Compound, Space group, System, Theory, Remark, Result
C2/c Pd5B2(100) on P-3m1 CaMg2N2(10-11), -, -, ML-r²SCAN+rVV10 with HSE06 band edges, this method failed a lab check, Schottky barrier Φn 2.09 eV
amorphous Zr0.5Ti0.5O1.45N0.36 on GaN, -, -, ML-r²SCAN with hybrid band edges, a learned potential made the glass; this method failed a lab check, conduction band offset Ec(Zr0.5Ti0.5O1.45N0.36) − Ec(GaN) 0.42 eV
β-Al0.75In0.5Ga0.75O3/β-Ga1.75Al0.25O3 interface on β-Al0.75In0.5Ga0.75O3(−201), -, -, an ML model of a dielectric-dependent hybrid + SOC, this method failed a lab check, valence band offset Ev(β-Al0.75In0.5Ga0.75O3) − Ev(β-Al0.25Ga1.75O3) 0.19 eV
amorphous Si0.84Al0.12Y0.04O1.92, -, -, an ML model of a learned potential, -, density ρ 2.33 g/cc
Ra2La3TaIn4O15, Cm, -, ML-r2SCAN, without LO-TO splitting, top zone-centre optical mode 739 cm^-1
KNb0.75Ta0.25O3/BaGe0.5Sn0.5O3 interface on AgNbO3(001), -, -, an ML model of a dielectric-dependent hybrid + SOC, this method failed a lab check, conduction band offset Ec(BaSn0.5Ge0.5O3) − Ec(KTa0.25Nb0.75O3) -1.04 eV
rhombohedral ordered Cd0.8Zn0.2O, "R3m, #160", (11-20) surface plane, ML-r2SCAN, -, ionization potential 5.75 eV
"a-SiO2/(Tb,W)Ox/a-HfO2 (Tb:W = 50:50 in the interlayer)", -, -, ML-r2SCAN, a learned potential made the glass; this method failed a lab check; the HfO2 is largely crystalline, ΔVth -0.229 V